Estimates, from a fitted model

ML-estimated band gap [eV]
lithium zinc aluminum telluride LiZn<sub>2</sub>AlTe<sub>4</sub>: 2.6
potassium yttrium selenide KYSe<sub>2</sub>: 3.3
manganese scandium iron oxide MnSc<sub>1.8</sub>Fe<sub>0.2</sub>O<sub>4</sub>: 3.3
Mg<sub>2</sub>NBr: 3.7
dysprosium iron molybdenum oxide DyFeMoO<sub>6</sub>: 2.0
IrP<sub>2</sub>S<sub>7</sub>: 1.9
silver gold bismuth selenide Ag<sub>0.95</sub>Au<sub>0.05</sub>BiSe<sub>2</sub>: 0.45
Cs<sub>2</sub>Se (dicesium selenide): 3.3
Ge<sub>0.31</sub>Sn<sub>0.69</sub>O<sub>2</sub> (P4<sub>2</sub>/mnm): 3.8
Mg<sub>3</sub>Yb<sub>2</sub>(AsO<sub>4</sub>)<sub>4</sub>: 3.8
nickel cadmium sulfide Ni<sub>0.51</sub>Cd<sub>0.49</sub>S: 0.8
Sr<sub>6</sub>MgCu<sub>5</sub>S<sub>3</sub>O<sub>21</sub>: 2.5
nickel lead selenide Ni<sub>0.1</sub>Pb<sub>0.9</sub>Se: 0.45
BaNb2V2O11: 2.1
CuSc(AsS3)2: 1.5
KNaZnS2 (I4/mmm): 3.4
hafnium nickel fluoride Hf<sub>0.99</sub>Ni<sub>0.01</sub>F<sub>4</sub> (C2/c): 7.5
Ti(NiH<sub>3</sub>)<sub>2</sub>Br<sub>2</sub>: 1.6
cadmium tin antimonide CdSnSb<sub>2</sub>: 0.09
Sr2Co(SO3)3: 3.6
lutetium terbium vanadium oxide Lu<sub>0.76</sub>Tb<sub>0.24</sub>VO<sub>4</sub>: 3.6
RbAg5(TaS4)2: 2.5
Al3 La4 O12 Pr1: 5.7
Rb<sub>6</sub>AlTlTe<sub>2</sub>S<sub>3</sub>: 2.4
Na<sub>2</sub>Sr<sub>0.92</sub>Ba<sub>0.08</sub>SnS<sub>4</sub>: 3.1
lanthanum yttrium scandium sulfide La<sub>0.15</sub>Y<sub>2.85</sub>ScS<sub>6</sub>: 2.0
strontium molybdenum tungsten oxide Sr<sub>2</sub>Mo<sub>0.25</sub>W<sub>0.75</sub>O<sub>5</sub>: 3.6
magnesium zinc arsenide Mg<sub>2.25</sub>Zn<sub>0.75</sub>As<sub>2</sub>: 1.4
AlSeI<sub>5</sub>O<sub>2</sub>N<sub>2</sub>: 2.1
Sm2TiMn3CoO10: 1.6
Ca2Cd0.99Mg0.01As2: 1.4
In5Te8: 1.1